Surrogate-model predictions

{"formula": "Pca2₁ ZrO₂(100)/P4₂/mcm AgTaF₆(001)", "xc": "ML-estimated r²SCAN+rVV10", "work of separation per unit area [J/m2]": 0.9}
{"formula": "I4/mmm Gd2BiO2(001) on F-43m AlSb(100)", "xc": "ML-estimated r²SCAN+rVV10", "remark": "this method failed a lab check: work of separation", "work of separation per unit area [J/m2]": 2.1}
{"formula": "Pm-3m Ni3Si(110) on I41md NbAs(101)", "xc": "ML-estimated r²SCAN+rVV10", "work of separation per unit area [J/m2]": 3.6}
{"formula": "Pnma Ir2Si(001) on Cmcm ZrGe2(001)", "xc": "ML-estimated r²SCAN+rVV10", "work of separation per unit area [J/m2]": 3.4}
{"formula": "W(110) bonded to Zr-ended ZrB₂(0001) (aluminium diboride structure)", "xc": "ML-estimated r²SCAN+rVV10", "remark": "this method has passed no lab check, and failed one on pairs that react", "interface separation energy [J/m2]": 5}
{"formula": "Pnma TiB(001) on P6/mmm AlB2(10-11)", "xc": "ML-estimated r²SCAN+rVV10", "work of separation per unit area [J/m2]": 3.8}
{"formula": "I4₁/amd Mo₂N(101)/I4/mcm Mo₅Ge₃(100)", "xc": "ML-estimated r²SCAN+rVV10", "work of separation per unit area [J/m2]": 3.8}
{"formula": "Fm-3m YP(100) on Pm-3m KNiF3(100)", "xc": "ML-estimated r²SCAN+rVV10", "remark": "this method failed a lab check: work of separation", "work of separation per unit area [J/m2]": 1}
{"formula": "Cmcm CaAg(010)/Pm-3m NiAl(110)", "xc": "ML-estimated r²SCAN+rVV10", "work of separation per unit area [J/m2]": 1.9}
{"formula": "Fd-3m MgCu2(100) on I41md NbP(001)", "xc": "ML-estimated r²SCAN+rVV10", "work of separation per unit area [J/m2]": 3.6}
{"formula": "Fm-3m NdTe(100)/Fm-3m Au(100)", "xc": "ML-estimated r²SCAN+rVV10", "work of separation per unit area [J/m2]": 1.7}
{"formula": "P4₂/mnm TaO₂(101)/Pna2₁ MgGeN₂(010)", "xc": "ML-estimated r²SCAN+rVV10", "remark": "this method failed a lab check: work of separation", "work of separation per unit area [J/m2]": 3.1}